| formula | symmetry | system | functional | remark | result |
|---|---|---|---|---|---|
| ZrCa$_{6}$Si$_{4}$(100) slab | P$\bar{4}$3m | - | ML-r2SCAN | - | surface energy 0.8 J/m² |
| Zn$_{2}$Fe$_{3}$Si$_{4}$(01$\bar{1}$) slab | P$\bar{1}$ | - | an ML model of the study of adsorption in HSE06+D4 (starting from r2SCAN's structures) | - | adsorption energy of H by HSE06+D4 -0.6 eV |
| monolayer SnSe2 on Mg(10-10) | - | - | ML-r2SCAN+rVV10 with HSE06 band edges | this method failed a lab check | electron barrier 0.0 eV |
| HgCu$_{2}$SiTe$_{4}$(111) slab | Pm | - | ML-RPBE | - | adsorption energy of C by RPBE 3.7 eV |
| Y2SiO5 | C2/c | Pd on Y's site, in the growth that favours it most | ML-r2SCAN with HSE06 band edges | further charges may be stable | formation energy with Fermi level in mid gap 1.5 eV |
| HgRbCsTe$_{2}$ | I$\bar{4}$m2 | - | ML-r2SCAN+rVV10 | - | hole mass 0.8 m_e |
| divanadium pentoxide | P2$_{1}$/c | - | ML-r2SCAN+rVV10 | - | hole mass 4 m_e |
| GaZrN | P4/nmm | Zr/Ga site exchange, charge: 0 | ML-r2SCAN | - | energy to exchange two nearby atoms 3.7 eV |
| ZrNi$_{3}$ on a Ge(111) substrate | - | - | ML-r2SCAN with HSE06 band edges | this method failed a lab check | electron barrier 0.5 eV |
| PuTl$_{2}$NaI$_{6}$ | R3 | - | ML-r2SCAN+U+rVV10 | - | formation energy -1.1 eV per atom |
| Dy on a SiGe(001) substrate | - | - | ML-r2SCAN with HSE06 band edges | this method failed a lab check; 4f levels left out | electron barrier 0.2 eV |
| KB$_{8}$H$_{9}$I$_{2}$Cl$_{2}$ | Cmc2$_{1}$ | - | ML-r2SCAN+rVV10 | - | hole mass 4 m_e |